Surrogate-model predictions

- low quartz (SiO2), interstitial Fe atom and interstitial Cu on neighbouring sites: surrogate HSE06 pair binding energy at total charge -1 0.8 eV
- β-Ga2O3, Ag_Ga-Sb_Ga pair: ML-predicted HSE06 E_B (neutral) 5.01 eV